{"formula": "interface between CaAu5 and F-terminated diamond(110)", "xc": "ML-r2SCAN with HSE06 band edges", "remark": "this method failed a lab check", "Schottky barrier to the conduction band [eV]": 0.70}
{"formula": "interface between Be5Au and AlN(0001)", "xc": "ML-r2SCAN with HSE06 band edges", "remark": "this method failed a lab check", "Schottky barrier to the conduction band [eV]": 2.67}
{"formula": "interface between Ni3Ge and 6H-SiC(000-1)", "xc": "ML-r2SCAN with HSE06 band edges", "remark": "this method failed a lab check", "Schottky barrier to the conduction band [eV]": 0.94}
{"formula": "interface between ZrGe and AlGaN2(0001)", "xc": "ML-r2SCAN with HSE06 band edges", "remark": "this method failed a lab check", "Schottky barrier to the conduction band [eV]": 1.66}
{"formula": "interface between Ni2In and diamond(001)", "xc": "ML-r2SCAN with HSE06 band edges", "remark": "this method failed a lab check", "Schottky barrier to the conduction band [eV]": 4.35}
{"formula": "interface between LaIr5 and H-terminated diamond(110)", "xc": "ML-r2SCAN with HSE06 band edges", "remark": "this method failed a lab check", "Schottky barrier to the conduction band [eV]": 4.15}
{"formula": "interface between La2Sb and GaAs(110)", "xc": "ML-r2SCAN with HSE06 band edges", "remark": "this method failed a lab check", "Schottky barrier to the conduction band [eV]": 0.51}
{"formula": "interface between HfPt3 and c-BN(001)", "xc": "ML-r2SCAN with HSE06 band edges", "remark": "this method failed a lab check", "Schottky barrier to the conduction band [eV]": 3.49}